Machine-learning estimates.

silicon hafnium yttrium oxynitride glass (Hf/(Si+Hf+Y) = 0.05, Y/(Si+Hf+Y) = 0.03, N/(N+O) = 0.39) / ML-HSE06 (remark: a learned potential made the glass) / estimated E_gap (incl. tail states): 4.15 eV
amorphous Si4Se91S5 / ML-r2SCAN with HSE06's shift (remark: a learned potential made the glass; this method failed a lab check) / estimated Tauc-plot optical bandgap: 1.51 eV
In3PdY2 (P-4m2) / ML-PBEsol + SOC / electrical resistivity at 300 K: 38.0 μΩ·cm
In0.25Al0.1875Ga0.5625As–HgxZn1−xSe (x = 0.625) heterointerface on a (001) GaAs substrate / ML-HSE06 + SOC (remark: this method failed a lab check) / band offset CBM(Hg0.625Zn0.375Se) − CBM(In0.25Al0.1875Ga0.5625As): -1.01 eV
Ti2CaS4 (P2/m) / ML-r2SCAN+rVV10 / estimated bandgap energy: 0.00 eV
MgH2(100) (P4_2/mnm)/PbTe(110) (Fm-3m) stack / ML-r2SCAN+rVV10 with HSE06 band edges / band offset VBM(MgH2) − VBM(PbTe): -2.41 eV
SnGa2CaNa2Cs4P6 (P2_1/c) / ML-r2SCAN+rVV10 / CBM effective mass: 0.71 m_e
Tl2FePaSe4 (P2/m) / ML-HSE06 / estimated bandgap energy: 0.84 eV
Ag3Li2Sr (P6/mmm) / ML-r²SCAN / elastic shear modulus: 18.3 GPa
tantalum oxynitride glass (N/(N+O) = 0.15) / ML-r2SCAN with HSE06's shift (remark: a learned potential made the glass; this method failed a lab check) / estimated Tauc-plot optical bandgap: 3.85 eV
BaCu2O4 (I41/a) / ML-r²SCAN (remark: without LO-TO splitting) / ω_max(Γ): 662 cm^-1
IrSe4 (P3m1) / ML-r2SCAN+rVV10 (remark: without LO-TO splitting) / ω_max(Γ): 257 cm^-1
TaAl2AsO8 (Cmcm) / ML-r2SCAN+rVV10 / formation energy: -2.71 eV atom⁻¹
C22H24N2O6S (P1) / ML-r2SCAN+rVV10 / formation energy: -0.22 eV atom⁻¹
amorphous Nb78Ge22 oxide / ML-r2SCAN+rVV10 (remark: a learned potential made the glass) / formation energy E_f: -2.61 eV atom⁻¹
V-terminated SrVO3(001) (cubic perovskite structure)–Al(001) interface / ML-r2SCAN+rVV10 (remark: this method failed a lab check) / ideal work of separation: 2.00 J m⁻²